A fitted model's guesses for known or invented materials (not calculations)

ZnFe₇Cu₂₁Os₃ in #139 / ML-r2SCAN / free-carrier plasma frequency 3.71 eV
interface between FeCr and a-ZrO₂ / ML-r2SCAN (remark: a learned potential made the glass; this method failed a lab check) / effective work function (EWF) 4.17 eV
SrZnSi₂O₆ in #15, Si-site vacancy (VSi) / ML-HSE06 (remark: further charges may be stable) / (0/-) acceptor level above the valence band 2.32 eV
Li4Fe3CrO8 in P-4m2 / ML-r²SCAN+U / effective mass of a hole (m*h) 3.4 m0
K₂In₂SnO₆ in #12, (100) surface plane / ML-r2SCAN / ionization potential 3.59 eV
Gd₂PtO₄ in #64 / ML-r2SCAN / static k value 16.8
CaLiSb in P21/m / ML-r2SCAN / effective mass of a hole (m*h) 0.313 m0
Nb2Pt3Zn2 in C2/m / ML-r2SCAN / free-carrier plasma frequency 3.69 eV